Formula	Functional	Remark	ε$_{s}$
a-Ge$_{42}$K$_{36}$Se$_{22}$	ML-DFT (r2SCAN)	a learned potential made the glass	16.1